# Surrogate-model predictions for real and hypothetical materials (not first-principles results)

## IrCu4Mg3K7O14 (P-1, no. 2), temperature: 300 K
ML-r²SCAN results
heat capacity weighted anharmonic linewidth percent of frequency: 2.94

## SnBaF6 (P312, no. 149)
ML-r²SCAN results
Young's modulus: 46.0 GPa

## ZrGe(010)/CuS(0001)
ML-r2SCAN+rVV10 results
shortest distance across: 2.36 Å

## Mg4Ga6AgAu13 (Fmm2)
ML-r²SCAN results
rms Fermi velocity: 8.6 ×10⁵ m/s